1. ScTaGa [Imma]: ML-r²SCAN plasma energy 3.98 eV
2. La3Ni4Ta [R-3m, #166]: ML-r²SCAN plasma energy 3.31 eV
3. Pt9Ir2Zn6La4Sr12 [P-6m2, #187]: ML-r²SCAN plasma energy 2.11 eV
4. BaAc3Ni16Sn24 [P4212]: ML-r²SCAN plasma energy 2.57 eV